Estimated by a model fitted to DFT

Calculations on the In_Al-Cl_i pair in rhombohedral LaAlO3 (R-3c) with estimated HSE06 yield a binding energy (attraction positive) for In_Al(0) + Cl_i(+1) → In_Al–Cl_i(+1) of 0.2 eV. Calculations on the first-neighbour pair formed by F on the As sublattice and Si substituting for Ga in zinc-blende GaAs (F-43m) with ML-predicted HSE06 yield a binding energy for E_F pinned at mid-gap of 0.43 eV. With ML-HSE06, we obtain for As on N's site next to Mo on Al's site in wurtzite AlN (P63mc) (remark: shallow levels aren't counted) a ε(+3/+2) referenced to the valence band edge of 1.05 eV. With estimated HSE06, we obtain for substitutional P on the O site with a single Nb atom replacing Zr as its nearest neighbour in monoclinic ZrO2 (remark: shallow levels aren't counted) a +4/0 level below the conduction band minimum of 2.93 eV. Calculations on a single Be interstitial in the first coordination shell of C on the O sublattice in beta-Ga2O3 with ML-estimated HSE06 yield a complex binding energy, C_O(+4) + Be_i(+2) → C_O–Be_i(+6) of -2.06 eV. With ML-predicted HSE06, we obtain for a Si atom occupying a Ce site beside a Se atom occupying an O site in cubic CeO2 a neutral-state association energy of 1.23 eV. Calculations on substitutional Fe on the Al site as a nearest neighbour of Fe occupying one Al site in alpha-Al2O3 (R-3c) with estimated HSE06 yield a binding energy (Fermi level at the valence band's top) of -1.36 eV. Calculations on a pair made of a vanadium interstitial defect and a C atom occupying an O lattice site in monoclinic HfO$_2$ with estimated DFT-HSE06 (remark: shallow levels aren't counted) yield a trap level E$_t$ − E$_v$ (2-/-) of 5 eV. Calculations on a complex of an O_P substitution and a Na atom at an interstitial site in zinc-blende InP (F-43m) with surrogate HSE06 (remark: shallow levels aren't counted) yield a +1/0 transition level relative to the CBM (downward) of 0.33 eV. Calculations on Sb on the Si sublattice and Bi substituting for C side by side in 4H-SiC with ML-predicted HSE06 yield a neutral binding energy of 1.22 eV. With ML-HSE06, we obtain for Ga substituting for Ge adjacent to one C atom in place of a host Ge atom in rutile GeO2 (P42/mnm) a binding energy with pair and constituents neutral of 0.75 eV. With ML-predicted HSE06, we obtain for the Ge_Hf-Zn_Hf pair in HfZrO4 (Pc) (an ordered alloy) a binding energy (positive if they attract) (between neutral defects) of 0.67 eV. Calculations on Ge on Ga's site next to Zr on Ga's site in alpha-GaN with ML-predicted HSE06 yield a binding energy (attraction positive) for Ge_Ga(+1) + Zr_Ga(+1) + e⁻ → Ge_Ga–Zr_Ga(+1) of -0.38 eV. Calculations on Ag on Be's site next to N on O's site in wurtzite BeO with ML-estimated HSE06 yield a binding energy of the +2 complex of 2.01 eV. Calculations on the Na_Sn-Ti_Sn complex in alpha-SnO with ML-predicted HSE06 yield a Fermi-level-dependent binding energy at the conduction band's bottom of 0.02 eV. Calculations on the +4 state of diffusing Ti interstitials in wurtzite ZnO with surrogate r2SCAN yield a migration energy of 1.4 eV.